Estimates from a network trained on simulations for real and hypothetical materials (not simulated directly).

Calculations on Mg26Mn3Ni2O31 (R3m, #160) with ML-r2SCAN+U yield an E(lowest non-FM order) − E(FM) of -63 meV per magnetic atom.
With ML-DFT (r2SCAN), we obtain for Hf3RuPd2 (P4/mmm, #123) a reflectance dip wavelength of 412 nm.
With ML-DFT (r2SCAN), we obtain for KSn3P3 (P2_1/c, #14) a predicted lowest direct bandgap of 1.32 eV.
With ML-DFT (r2SCAN), we obtain for ScCrPt4In2 (P4/mmm, #123) a net magnetic moment μ of 0.000 Bohr magnetons per atom.
With ML-DFT (r2SCAN), we obtain for YCuSnSe2S (Cmcm, #63) a r2SCAN-calculated gap in the absence of spin-orbit effects of 1.33 eV.
Calculations on Y4GaSiC2 (P-6m2) with ML-DFT (r2SCAN) yield a small-sphere absorption in water over the 400–700 nm range of 24.8 μm²/μm³.
Calculations on Sc2NiC2 (C2/m) with ML-DFT (r2SCAN) yield a second-order elastic constant C11 of 246 GPa.
With ML-DFT (r2SCAN), we obtain for GeIrO4 (Pc) a longitudinal wave velocity of 6.71 km/s.